All values below are estimates from a machine-learned model of what the named method would give, not calculations or measurements. Some random noise has been added.

In this work, the pair stabilization energy (energy saved by combining two neutral defects into a neutral complex) for the first-neighbour pair formed by the Cl adatom and Ag at a site normally held by Te in monolayer MoTe2 at the ML-predicted HSE06 level is 1.5 eV.
The table lists the ML-predicted HSE06 association energy (energy cost of separating the pair) for neutral defects for a pair made of Al substituting for Cu and Bi substituting for O in cubic cuprous oxide (Pn-3m) as 0.98 eV.
The short answer is that the ML-predicted HSE06 binding energy (positive if they attract) (between neutral defects) for Li(Zr)–Crᵢ in monoclinic ordered Hf₀.₅Zr₀.₅O₂ (Pc, ordered alloy structure) is 7.5 eV.
In the case of the selenium–tantalum complex (Se_{As}–Ta_{i}) in GaAs (gallium arsenide), the pairing energy (energy released on pairing) for neutral pair from neutral constituents from ML-predicted HSE06 is -0.2 eV.
The value we adopt for the ML-predicted HSE06 association energy (neutral pair from neutral constituents, positive if bound) of C on O's site next to interstitial Ti in Si2N2O (Cmc21) is about 5.9 eV.
Going by ML-predicted HSE06, the binding energy E_b for neutral pair from neutral constituents (positive = bound) for a fluorine–carbon defect pair (F_i–C_S) in 2H-tungsten disulfide (P63/mmc) should be 2.9 eV.
Method: ML-predicted HSE06; property: binding energy of the complex (positive if bound) for neutral pair from neutral constituents; structure: Bi on S's site next to vanadium on Mo's site in 2H-MoS2 (P63/mmc); value: 0.43 eV.
In this work, the E_b (neutral pair from neutral constituents, energy released on pairing) for Ca on In's site next to interstitial O in CuAu-I ordered InGaAs2 (P-4m2, an ordered alloy) at the ML-predicted HSE06 level is about 1.2 eV.
As for interstitial N next to interstitial Ag in monoclinic InGaZnO4 (IGZO) (P2/m, long-range-ordered alloy), the Eb (neutral pair from neutral constituents, isolated defects minus complex) with ML-predicted HSE06 comes out at 2.32 eV.
The predicted pair binding energy for neutral defects (positive = bound) for P on Ti's site next to interstitial Ni in tetragonal SrTiO3 (I4/mcm), using ML-predicted HSE06, is about 1.2 eV.
The value we adopt for the ML-predicted HSE06 binding energy Eb (neutral defects, isolated defects minus complex) of Ge on Si's site next to Mo on Si's site in Si2N2O (Cmc21) is 0.8 eV.
The predicted binding energy (positive if they attract) (between neutral defects) for Mn on La's site next to interstitial Ru in hexagonal La2O3 (P-3m1), using ML-predicted HSE06, is about 2.8 eV.
Estimated association energy (neutral pair from neutral constituents, energy released on pairing) for interstitial Au next to interstitial Hf in rutile GeO2 (P42/mnm) (ML-predicted HSE06): 1.3 eV.
The ML-predicted HSE06 data give the complex binding energy (neutral defects, > 0 is attractive) for Si_Zr-Co_i in baddeleyite (ZrO2) as 1.94 eV.
